Properties predicted by machine learning for real and hypothetical materials

At the ML-r²SCAN+rVV10 level, AsS$_4$Se$_3$W (space group P3$_1$12) shows an effective hole mass of 1.60 m₀.